Estimated by a model fitted to DFT

crystal & functional & work of separation [J m-2] \\
\hline
R-3m Ba3P2O8(0001) on Pnma GdScO3(110) & ML-predicted r²SCAN+rVV10 & 1.27 \\
PtGe$_{2}$ (101) deposited on LuMg (110) & ML-predicted r²SCAN+rVV10 & 3.12 \\